Neural-network predictions for known or invented materials.

| crystal | symmetry | theory | remark | highest-frequency Γ mode without LO–TO splitting [1/cm] |
|---|---|---|---|---|
| NdBiAl2O6 | Imm2 | ML-r²SCAN+U | without LO-TO splitting | 758 |
| CaV2O5 | Amm2 | ML-r2SCAN | without LO-TO splitting | 953 |
| Fe5B2 | Cmmm | ML-r2SCAN | without LO-TO splitting | 772 |
| FeCoCu3Pb3Cl16 | P-1 | ML-r²SCAN+U | without LO-TO splitting | 321 |
| ordered Hf0.125Ti0.875V2O7 | R-3 | ML-r²SCAN+U+rVV10 | without LO-TO splitting | 1077 |
| SrMn(CO3)2 | Cmm2 | ML-r²SCAN+U | without LO-TO splitting | 1503 |
| SrReH9 | P63/mmc | ML-r2SCAN | without LO-TO splitting | 2160 |
| Sr2ZnZrSe5 | Cmc21 | ML-r2SCAN | without LO-TO splitting | 266 |
| VS3 | P3m1 | ML-r²SCAN+rVV10 | without LO-TO splitting | 551 |
| PdCaF6 | R-3 | ML-r2SCAN | without LO-TO splitting | 611 |
| C3H11IN2 | P4122 | ML-r²SCAN+rVV10 | without LO-TO splitting | 3471 |
| Ba2InF7 | P4/mbm | ML-r2SCAN | without LO-TO splitting | 505 |
| ordered K1.5Rb0.5Sr0.75Ca0.25O2 | Pbcn | ML-r2SCAN | without LO-TO splitting | 473 |
| Ba2InO3Br | P-42m | ML-r2SCAN | without LO-TO splitting | 584 |
| SrY2PtO6 | P21/c | ML-r2SCAN | without LO-TO splitting | 650 |
| kesterite Cu2NiSnS4 | - | ML-r2SCAN | without LO-TO splitting | 340 |